Surrogate-model predictions

film of Ti2GaN(0001) [P63/mmc] on SiC(111)B [F-43m] by ML-predicted r2SCAN+rVV10 (remark: this method failed a lab check: work of separation) -> ideal work of separation 6.27 J/m^2
film of TaAs2(20-1) [C2/m] on YGe(111) [Cmcm] by ML-predicted r2SCAN+rVV10 -> ideal work of separation 2.17 J/m^2
P4/mbm Hf3Ge2(110) on I4/mmm NbGa3(101) by ML-predicted r2SCAN+rVV10 -> ideal work of separation 3.68 J/m^2
film of SrTl(110) [Pm-3m] on ThIr5(10-10) [P6/mmm] by ML-predicted r2SCAN+rVV10 -> ideal work of separation 2.85 J/m^2